Estimated by a model fitted to DFT

Crystal & Space group & Case & Functional & Remark & Result \\
\hline
sinoite (Si2N2O) & - & vacant O site and one Be atom in an interstitial position side by side & ML-estimated HSE06 & shallow levels aren't counted & CBM-referenced depth of ε(+1/0) 2.68 eV \\
NiSi2 & Fm-3m & Zn on Si moving with a neighbouring V_Si, fluorite-type & ML-estimated r2SCAN & - & migration enthalpy 1.79 eV \\
ferroelectric orthorhombic HfO2 & - & Ti in place of one Hf atom beside Ta replacing a Hf atom & estimated HSE06 & shallow levels aren't counted & transition level above valence band (+2/+1) 0.38 eV \\
silicon & - & vacancy of Si next to interstitial Fe & estimated HSE06 & - & energy released by the reaction v_Si(-1) + Fe_i(0) → v_Si–Fe_i(-1) 2.02 eV \\
4H-SiC & - & complex of substitutional As on the C sublattice and a Be_Si substitution & estimated HSE06 & shallow levels aren't counted & +1/0 level, VBM-referenced 0.24 eV \\
ZB GaAs & - & Si_Ga substitutional defect and Sb substituting for Ga on neighbouring sites & ML-estimated HSE06 & - & binding energy of the +2 complex -0.37 eV \\
HfZrO4 & Pc & interstitial rhenium diffusion, ordered ferroelectric, charge +2 & ML-r2SCAN & - & activation energy for migration 2.52 eV \\
wurtzite AlN & - & C_N-N_i pair & estimated HSE06 & - & binding energy, neutral complex from neutral partners 2.75 eV \\
InGaZnO4 & P2/m & single Ge atom replacing Zn in the first coordination shell of Si at a site normally held by In, an ordered alloy & surrogate HSE06 & - & binding energy with the Fermi level at the valence band's top -0.43 eV \\
monoclinic ZrO2 & P21/c & N_O substitutional defect and interstitial Co on neighbouring sites & estimated HSE06 & - & binding energy, neutral complex from neutral partners 3.02 eV \\
SnO & P4/nmm & Ba_i with charge +2, tetragonal & estimated r2SCAN & - & hopping barrier for long-range diffusion 0.84 eV \\
bixbyite Sc2O3 & - & Ta on Sc's site next to Zr on Sc's site & ML-HSE06 & shallow levels aren't counted & thermodynamic +2/+1 level above the valence band 4.42 eV \\
Cu2O & Pn-3m & nearest-neighbour pair of an interstitial Fe atom and C substituting for O & surrogate HSE06 & - & binding energy for E_F pinned at the valence band's top 1.45 eV \\
α-Al2O3 & - & nearest-neighbour pair of the F_i defect and Fe on the Al sublattice & ML-predicted HSE06 & - & binding energy at E_F = mid-gap 0.4 eV \\
zinc-blende SiGe & F-43m & F on Ge's site next to interstitial O, an ordered alloy & surrogate HSE06 & - & reaction energy gain for F_Ge(+1) + O_i(0) → F_Ge–O_i(+1) 1.38 eV \\
zinc-blende GaP & - & Te at a P site paired with a Te atom occupying a P site & ML-HSE06 & - & binding energy evaluated at mid-gap -0.41 eV \\